Surrogate-model predictions

P-3m1 Co2AlSi2(11-20) on Im-3m V(100)
functional: estimated r2SCAN+rVV10
ideal work of separation: 3.87 J m-2